Output of a DFT surrogate for known or invented materials (not simulated directly):

When Ge3O6Y [P2_1/m, #11] is calculated with ML-DFT-r2SCAN, the estimated energy gap is 1.22 eV.
When F7Rh2 [P2_1/m, #11] is calculated with ML-DD-RSH-CAM with spin-orbit coupling, the estimated energy gap is 3.79 eV.
When Cs2SnCl6(100) (Fm-3m) on top of CdSe(11-20) (P6_3mc) is calculated with ML-r²SCAN+rVV10 (remark: this method failed a lab check), the work of interfacial separation is 0.17 J m-2.
We ran ML-r²SCAN+rVV10 on amorphous B51Si42Ge7 oxide (remark: a learned potential made the glass) and found that its density is 2.13 g/cm^3.
We ran an ML model of a learned potential on (SiO2)0.627(Y2O3)0.183(SrO)0.189 glass and found that its density is 3.63 g/cm^3.
When Ag5Hg14S8Te7 [Amm2, #38] is calculated with ML-DFT (LDA), the bulk modulus is 56 GPa.
We ran ML-r²SCAN+rVV10 on Ag16Si15Te69 glass (at.%) (remark: a learned potential made the glass) and found that its density is 5.80 g/cm^3.
We ran ML-r²SCAN with HSE06 band edges on Pb_i in TiO2 (titanium(IV) oxide) [P2_1/c, #14] (in the growth that favours it most) (remark: further charges may be stable) and found that its defect formation energy at mid-gap is 4.72 eV.
When GdInO8Sr4 [P-31m, #162] is calculated with ML-DFT-r2SCAN, the electron effective mass is 0.70 m_0.
When DyF16Ho3KRb3 [P-6, #174] is calculated with ML-DFT-r2SCAN, the G-modulus is 31.9 GPa.
When ThMg5Co5Pt [P4mm] is calculated with ML-r²SCAN, quasi-harmonic to first order, the r2SCAN-calculated average linear thermal expansivity at T = 300 K is 13.8 ppm/°C.
We ran ML-DFT-r2SCAN on Hf2Rh3Zr [P4/mmm, #123] and found that its plasma energy is 5.25 eV.